crystal; theory; remark; static dielectric constant
melt-quenched amorphous ZrO2–La2O3–TiO2 (66.3 mol% ZrO2, 12.4 mol% La2O3, 21.3 mol% TiO2); ML-DFT-r2SCAN; a learned potential made the glass; 25
melt-quenched amorphous Sn17Si21As44Te18 (at.%); ML-DFT-r2SCAN; a learned potential made the glass; 24
amorphous Sb21Se70S9; ML-DFT-r2SCAN; a learned potential made the glass; 17
melt-quenched amorphous Hf6B57N17H20 (at.%, 1.718 g/cm3); ML-DFT-r2SCAN; a learned potential made the glass; 8
melt-quenched amorphous Si14As28Sb17Se41 (at.%); ML-DFT-r2SCAN; a learned potential made the glass; 13
melt-quenched amorphous MgO–ZnO–HfO2–In2O3 (45.7 mol% MgO, 37.6 mol% ZnO, 15.2 mol% HfO2, 1.5 mol% In2O3); ML-DFT-r2SCAN; a learned potential made the glass; 13
amorphous Sr60Hf40 oxide; ML-DFT-r2SCAN; a learned potential made the glass; 15
melt-quenched amorphous B2O3–SiO2–TeO2–TiO2 (32.5 mol% B2O3, 42.4 mol% SiO2, 17.2 mol% TeO2, 7.9 mol% TiO2); ML-DFT-r2SCAN; a learned potential made the glass; 5.3
amorphous Zr46Ta40Nb14 oxide; ML-DFT-r2SCAN; a learned potential made the glass; 21
amorphous Ti76P17Fe7 oxide; ML-DFT-r2SCAN; a learned potential made the glass; 21
melt-quenched amorphous Ge19As20Se47S14 (at.%); ML-DFT-r2SCAN; a learned potential made the glass; 9
amorphous Ga23P21Se56; ML-DFT-r2SCAN; a learned potential made the glass; 11
melt-quenched amorphous Nb2O5–Bi2O3 (69 mol% Nb2O5, 31 mol% Bi2O3); ML-DFT-r2SCAN; a learned potential made the glass; 27
melt-quenched amorphous Si6C44O4H46 (at.%, 1.895 g/cm3); ML-DFT-r2SCAN; a learned potential made the glass; 5.0
melt-quenched amorphous Ag24Ti19Se57 (at.%); ML-DFT-r2SCAN; a learned potential made the glass; 23
melt-quenched amorphous WO3–SiO2–SnO2 (62 mol% WO3, 29 mol% SiO2, 9 mol% SnO2); ML-DFT-r2SCAN; a learned potential made the glass; 8
melt-quenched amorphous As11Te24Se65 (at.%); ML-DFT-r2SCAN; a learned potential made the glass; 16
melt-quenched amorphous Ga5Se75S20 (at.%); ML-DFT-r2SCAN; a learned potential made the glass; 8
melt-quenched amorphous ZrO2–BaO–SiO2 (81 mol% ZrO2, 11 mol% BaO, 8 mol% SiO2); ML-DFT-r2SCAN; a learned potential made the glass; 20
amorphous Zn57In23Mo14Ti6 oxide; ML-DFT-r2SCAN; a learned potential made the glass; 16
melt-quenched amorphous Ti38Nb31Se31 (at.%); ML-DFT-r2SCAN; a learned potential made the glass; 19
melt-quenched amorphous Si73C27 (2.482 g/cm3); ML-DFT-r2SCAN; a learned potential made the glass; 17
melt-quenched amorphous SiO2–PbO (92 mol% SiO2, 8 mol% PbO); ML-DFT-r2SCAN; a learned potential made the glass; 4.6
melt-quenched amorphous Ga2O3–ZrO2–ZnO (22.7 mol% Ga2O3, 45.4 mol% ZrO2, 31.9 mol% ZnO); ML-DFT-r2SCAN; a learned potential made the glass; 17